Surrogate-model predictions

Task: estimate the estimated HSE06 result for Ta at a Hf site beside a Mo_Hf substitution in baddeleyite-type HfO2.
Answer: charge-neutral pair binding energy 0.23 eV